Estimates, from a fitted model

pretty sure the ML-estimated band-gap energy of Ag₂Ga₂Se₆Si is 2.3 eV

pretty sure the ML-estimated band-gap energy of Cs₀.₉Rb₀.₁Br is 7.3 eV

pretty sure the ML-estimated band-gap energy of I₆Na₄Pb (Pbam) is 3.1 eV

pretty sure the ML-estimated band-gap energy of GeSe₁.₃₆Te₀.₆₄ (P6₃mc) is 0.47 eV